Estimates for ideal, clean interfaces

| Compound | Functional | Remark | W_sep [J m⁻²] |
|---|---|---|---|
| C-ended Ti3AlC (111) with a TiN (001) overlayer | surrogate r2SCAN+rVV10 | this method has passed no lab check, and failed one on pairs that react | 2.4 |
| film of Pm-3m Cu3Au (111) on Pm-3m YZn (111) | surrogate r2SCAN+rVV10 | - | 3.25 |
| film of P6/mmm LaCu2 (10-10) on I4/mcm CoSn2 (101) | surrogate r2SCAN+rVV10 | - | 2.25 |
| Y-ended YB2 (0001) with a Ca (001) overlayer | surrogate r2SCAN+rVV10 | this method has passed no lab check, and failed one on pairs that react | 1.27 |